At the ML-DFT-r2SCAN level, the (Ni_In + In_Ni) defect complex in hexagonal Ni$_3$In in P6$_3$/mmc (charge: 0) shows an energy to exchange two nearby atoms of 1.2 eV.
According to ML-DFT-r2SCAN, the (111) facet of monoclinic Ta$_2$Zn$_4$BN$_7$ in Cc has a surface energy of 1.4 J/m2.